Estimates, from a fitted model

For each compound: ML-estimated Debye temperature θ_D [kelvins]; ML-estimated highest zone-centre phonon frequency [cm-1]; ML-estimated average volume per atom [Å^3]; ML-estimated Young's modulus [GPa]; ML-estimated Knoop hardness [GPa]
Ge0.8Sn0.2 (Fd-3m) is 310 281 24.7 97 5.5
Na2Fe3As3 is 260 285 17.73 69 3.24
Y0.96Rh0.04NiBi (F-43m) is 290 190 21.9 128 4.50
Co9Ni14 is 460 282 10.91 224 1.42
Ba2LaIrO6 is 320 723 15.61 118 7.2
Ag2Sb2Sr is 180 157 25.7 41.5 1.65
Sc3Si2 is 510 374 19.33 171 8.5
Au0.13Pt0.87Te2 (P-3m1) is 200 175 24.7 79 1.57
Ni3Sn4Y3 is 300 230 20.5 119 4.73
SrGdSb3 is 200 183 30.1 61 2.40
Te0.85Sn0.15Br3.1 is 110 253 35.1 14.4 0.72
V4Ga20Se is 300 306 17.22 124 3.94
LaPt0.4Si1.6 is 350 395 21.8 137 5.8
GdPd2Si is 240 294 17.58 105 4.86
IrSiTe3 is 200 449 26.2 56 2.37
BaBSb (P63/mmc) is 230 848 27.7 65 3.47